amorphous Zn0.73In0.21Te0.06O1.165
functional: ML-r2SCAN+rVV10
remark: a learned potential made the glass
mass density: 5.93 g/cc